Task: estimate the ML-r2SCAN+rVV10 result for Ba6Sc3Nb4GaMoO25 (P-1).
Answer: formation energy per atom -3.25 eV atom⁻¹

Q: What does an ML model of a dielectric-dependent hybrid with spin–orbit coupling give for the β-Al0.25In0.5Ga1.25O3/β-In0.25Ga1.75O3 heterojunction, (−201) orientation, at the in-plane lattice constant of β-Al0.25Ga1.75O3 (remark: this method failed a lab check)?
A: The CBM of β-In0.25Ga1.75O3 relative to β-Al0.25In0.5Ga1.25O3 is 0.01 eV.

Task: estimate the ML-r²SCAN result for an amorphous SiO2/HfO2 gate stack with 75% Mo–25% Zr oxide dipole layer (remark: a learned potential made the glass; this method failed a lab check; the HfO2 is largely crystalline).
Answer: threshold-voltage change (ΔV_TH) -0.212 V

Task: estimate the ML-r2SCAN+rVV10 result for C4H3N5 (P2_1/c).
Answer: predicted energy band gap 3.23 eV

Q: What does ML-r²SCAN give for amorphous SnO2-Al2O3-TeO2 (molar ratio 90.5:5.3:4.2) (remark: a learned potential made the glass)?
A: The static relative permittivity is 14.3.

Q: What does ML-G0W0 with spin-orbit coupling give for Be3Ga8GeSi2B2P16 (P-4)?
A: The predicted energy band gap is 1.86 eV.

Q: What does ML-r2SCAN+rVV10 give for the (0001) surface of Cs5La5Te4Se6 (P-6m2)?
A: The E_vac − E_VBM is 1.61 eV.

Task: estimate the ML-r2SCAN on a learned potential's paths result for Be migration by the interstitial mechanism in BeSiN2 (Pna21) (charge: 2, path: the easiest).
Answer: activation energy for migration 0.83 eV

Task: estimate the ML-r²SCAN result for B13N2 (R-3m).
Answer: predicted energy band gap 0.00 eV

Q: What does ML-HSE06 give for LaAgSn2Se4 (P2/m)?
A: The predicted energy band gap is 0.85 eV.

Q: What does ML-r2SCAN+D3 give for amorphous Ge18S68Se14 (remark: a learned potential made the glass)?
A: The formation energy per atom is -0.10 eV atom⁻¹.

Q: What does ML-RPBE give for the (10-10) surface of ThRh5 (P6/mmm)?
A: The RPBE adsorption energy of N is -0.86 eV.

Q: What does ML-r2SCAN+rVV10 give for amorphous Ge33Sn22Te41Se4 (remark: a learned potential made the glass)?
A: The mass density (ρ) is 5.72 g cm⁻³.

Task: estimate the ML-r2SCAN+rVV10 result for VTeI (P2_1/m).
Answer: modulus of rigidity (G) 14.4 GPa

Task: estimate the ML-r²SCAN result for Cu with Au in solid solution (600 K).
Answer: free energy change per solute atom on segregation from the bulk to grain boundaries -0.33 eV

Task: estimate the ML-r²SCAN result for Cd15PdTe15 (Pc).
Answer: electronic contribution to the dielectric constant 8.5

Task: estimate the ML-r²SCAN result for Mn9Si3NiB4W (Pbam).
Answer: plasma frequency 2.04 eV

Q: What does ML-r2SCAN+U give for bilayer Ruddlesden–Popper La3Ni2O7 (Cmcm)?
A: The formation energy per atom is -2.80 eV atom⁻¹.

Task: estimate the ML-DD-RSH-CAM result for interstitial H in K3NbSe4 (Pnma) (remark: further charges may be stable).
Answer: donor level (+1/0) above E_v 1.97 eV

Q: What does ML-r²SCAN give for a (001)-oriented surface of HfZr4Zn3 (P4/mmm)?
A: The electron work function is 4.01 eV.

Q: What does ML-r²SCAN give for dilute-limit Cr incorporation in fcc gold?
A: The ΔH_sol (elemental solute reference) is -0.25 eV.

Q: What does ML-r2SCAN+rVV10 give for rhombohedral RbPrSe2(0001) on a PbFCl-type NdSF(001) substrate (remark: this method failed a lab check)?
A: The ideal work of separation (W_sep) is 0.23 J m-2.

Q: What does ML-r²SCAN give for Pd7RhS8 (P-4) (remark: without LO-TO splitting)?
A: The highest phonon wavenumber at q = 0 (without LO–TO splitting) is 404 cm-1.

Task: estimate the ML-r²SCAN result for neutral V_O in BaRu2O5 (P3m1) (O-rich).
Answer: energy of formation 2.82 eV

Q: What does ML-r2SCAN+rVV10 give for BaRhSi2 (R-3m)?
A: The plasma frequency is 4.32 eV.

Task: estimate the ML-r²SCAN result for amorphous Fe46Co31Nb18Cr5 (remark: a learned potential made the glass).
Answer: formation energy per atom 0.13 eV atom⁻¹

Q: What does ML-r²SCAN give for Er3Co2Ge4 (C2/m)?
A: The room-temperature resistivity is 67 uOhm cm.

Q: What does ML-r2SCAN+rVV10 give for Sr2PaAs3 (C2/m)?
A: The total (electronic + ionic) dielectric constant is 24.5.

Q: What does ML-r2SCAN with HSE06's shift give for amorphous La2O3-BaO-HfO2 (molar ratio 56.2:26.6:17.2) (remark: a learned potential made the glass; this method failed a lab check)?
A: The predicted band gap energy by the Tauc method is 4.81 eV.

Task: estimate the ML-r²SCAN result for MoB on AlGaSb2(001).
Answer: γ_int 1.53 J m-2

Q: What does ML-r2SCAN+rVV10 with HSE06 band edges give for the TaSe2–monolayer ZrSe3 interface (remark: this method failed a lab check)?
A: The Schottky barrier to the conduction band is 0.90 eV.

Q: What does ML-r2SCAN with HSE06 band edges give for H_i in calcium orthovanadate (R-3m) (in the growth that favours it most) (remark: further charges may be stable)?
A: The defect formation energy with E_F halfway between the VBM and CBM is 0.43 eV.